These calculated values have been blurred a little, so none is exact.

Density functional theory with approximate hybrid DFT (HSE06) puts the complex binding energy for neutral defects (positive means attraction) for Sb at a substitutional site adjacent to Bi at a substitutional site in diamond cubic Si at about 0.07 eV.
Approximate hybrid DFT (HSE06) puts the complex binding energy for neutral defects (positive means attraction) for interstitial O adjacent to Ta substituting for Zr in baddeleyite (O2Zr) at 1.78 eV.
Based on approximate hybrid DFT (HSE06), the complex binding energy for neutral defects (positive means attraction) for an O interstitial defect adjacent to Mg substituting for Si in beta-N4Si3 (remark: Mg_Si–O_i(0) can rearrange into a lower defect; Mg_Si–O_i can rearrange into a lower defect) is estimated at about 1.12 eV.
Note that the approximate hybrid DFT (HSE06) complex binding energy for neutral defects (positive means attraction) for a F interstitial defect adjacent to B at a substitutional site in diamond-cubic Ge (Fd-3m) is about 0.8 eV.
The entry for an O-site vacancy adjacent to Ge substituting for La in hexagonal La2O3 (P-3m1) records the approximate hybrid DFT (HSE06) complex binding energy for neutral defects (positive means attraction) as about 2.42 eV.
Within approximate hybrid DFT (HSE06), the complex binding energy for neutral defects (positive means attraction) for Y substituting for Al adjacent to Hf substituting for Al in wurtzite AlN (P63mc) comes to 0.9 eV.
Method: approximate hybrid DFT (HSE06); property: complex binding energy for neutral defects (positive means attraction); structure: Sc substituting for Mg adjacent to B substituting for Mg in MgO (Fm-3m); value: about 1.2 eV.
In approximate hybrid DFT (HSE06), the complex binding energy for neutral defects (positive means attraction) associated with Zr on Si's site next to Zr on Si's site in alpha-quartz SiO2 (P3221) is -0.8 eV.
Within approximate hybrid DFT (HSE06), the complex binding energy for neutral defects (positive means attraction) for a F interstitial defect adjacent to O substituting for C in 4H-CSi comes to about 4.65 eV.
Within the approximate hybrid DFT (HSE06) approximation, the complex binding energy for neutral defects (positive means attraction) for N on As's site next to interstitial H in zinc-blende GaAs (F-43m) takes the value 1.36 eV.
The short answer is that the approximate hybrid DFT (HSE06) complex binding energy for neutral defects (positive means attraction) for a H interstitial defect adjacent to C substituting for B in h-BN (P63/mmc) is 3.7 eV.
For the complex binding energy for neutral defects (positive means attraction) of a Zr-site vacancy adjacent to Si substituting for Zr in monoclinic O2Zr (remark: the host may rearrange around Si_Zr–v_Zr(0); the host may rearrange around v_Zr(0); v_Zr can rearrange into a lower defect), approximate hybrid DFT (HSE06) yields about 0.60 eV.
For an As-site vacancy adjacent to O substituting for As in zinc-blende AlAs (remark: the host may rearrange around O_As–v_As(0); O_As–v_As can rearrange into a lower defect), approximate hybrid DFT (HSE06) gives the complex binding energy for neutral defects (positive means attraction) as 1.8 eV.
With the approximate hybrid DFT (HSE06) functional, the complex binding energy for neutral defects (positive means attraction) for Zn substituting for Al adjacent to Zn substituting for Al in wurtzite AlN works out to about 0.07 eV.
In this work, the complex binding energy for neutral defects (positive means attraction) for a C-site vacancy adjacent to Ti substituting for Si in 4H-CSi at the approximate hybrid DFT (HSE06) level is 1.88 eV.
In the approximate hybrid DFT (HSE06) description of an O-site vacancy adjacent to Zr substituting for Hf in ferroelectric orthorhombic HfO2, the complex binding energy for neutral defects (positive means attraction) is about 0.06 eV.
Entry for an O-site vacancy adjacent to a Be-site vacancy in bromellite (BeO): approximate hybrid DFT (HSE06) complex binding energy for neutral defects (positive means attraction) = about 7.75 eV.
With the approximate hybrid DFT (HSE06) functional, the complex binding energy for neutral defects (positive means attraction) for a Sr-site vacancy adjacent to Mg substituting for Ti in tetragonal O3SrTi (I4/mcm) (remark: sensitive to the host's soft mode; the perfect host can distort, which the reference lacks; the host may rearrange around Mg_Ti–v_Sr(0); the host may rearrange around Mg_Ti(0); the host may rearrange around v_Sr(0)) works out to about 0.68 eV.
